Predictions of a model fitted to DFT for known or invented materials (not first-principles results).

When BiPdF6 (space group Fm-3m) is calculated with ML-r²SCAN, the plasma frequency is 2.37 eV.
When CsY2CuSeS3 (space group Cmcm) is calculated with ML-r2SCAN+rVV10, the effective mass of a hole (m*h) is 1.13 m_0.